{"formula": "Dy4Zr3Ti4Mn3O23", "sg": "R-3", "xc": "ML-HSE06", "electronic part of the relative permittivity (εel)": 4.7}